Approximate values from a learned model for real and hypothetical materials

With ML-r²SCAN+rVV10, we obtain for amorphous Y52Se48 oxide (remark: a learned potential made the glass) a Young's modulus E of 65 GPa.
With ML-DFT (r2SCAN), we obtain for the (100) facet of BiTaO4 (space group No. 14) a valence band maximum below the vacuum level of 5.85 eV.
With ML-r²SCAN+rVV10 with HSE06 band edges, we obtain for monolayer BiOBr on graphite (remark: this method failed a lab check) a Schottky barrier to the conduction band of -0.17 eV.
Calculations on the dilute limit of La doping in alpha-Al with ML-DFT (r2SCAN) yield a heat of solution with respect to the pure elemental solute of 0.45 eV.
Calculations on the (01-18) facet of Sr3N (space group No. 167) with ML-RPBE yield a Cl adsorption energy (RPBE) of -3.02 eV.
With ML-DFT (r2SCAN), we obtain for Ba2Au3Pb5 (space group No. 72) a resistivity ρ at 300 K of 82 μΩ cm.
Calculations on Zr18MnPd5C3S7 (space group No. 44) with ML-DFT (r2SCAN) yield a shear modulus μ of 69 GPa.
With ML-DFT (r2SCAN), we obtain for the (001) facet of K2ZnSb(SH)S3 (space group No. 2) (from the bulk band edges) a valence band maximum below the vacuum level of 5.05 eV.
Calculations on a neutral vacancy on the Au sublattice (v_Au) in Hf2VAuN (space group No. 123) (μ_Au at the Au-rich limit) with ML-DFT (r2SCAN) yield a formation energy E_f of 3.29 eV.
With ML-PBEsol+SOC, we obtain for SrGdSi6Pt2 (space group No. 13) a resistivity ρ at 300 K of 43.3 μΩ cm.
Calculations on a N interstitial (N_i) in ordered Ga0.5Al0.5N (space group No. 26) (in the growth limit that most favours this defect) with ML-r²SCAN with HSE06 band edges (remark: further charges may be stable) yield a formation energy for E_F in the middle of the band gap of 5.67 eV.
Calculations on Im-3m Fe(110) on Pnnm InS(010), fit 3 with ML-r²SCAN+rVV10 with HSE06 band edges (remark: this method failed a lab check) yield a Schottky barrier to the conduction band of 0.66 eV.